Machine-learning estimates, not calculations

crystal; theory; W_sep [J/m²]
Cmcm ZrSi2(010) on I4/mmm In(110); estimated r2SCAN+rVV10; 1.9
cubic magnesium aluminate (111)/rhombohedral chromium(III) chloride (0001); estimated r2SCAN+rVV10; 0.4